Estimates, from a fitted model

# ML-estimated dielectric constant; ML-estimated bulk modulus [GPa]; ML-estimated band gap [electron-volts]; ML-estimated volume per atom [Å³/atom]
RbPO2 (P21/c), 6.2 23.8 5.50 18.67
thallium iodide (TlI₃), 11.8 10.3 1.46 41.3
Hf0.25Zr0.25Ti0.245Ge0.25B0.005O2, 22.9 199 3.95 10.83
SrNb2AsNO7, 18.0 76 2.84 14.25
ScMoN3, 22.7 134 1.53 12.47
NbClO₂, 22.6 35.1 3.03 17.43
BaSr(WO4)2, 9.5 66 4.80 15.23
F, 2.82 4.01 6.13 15.15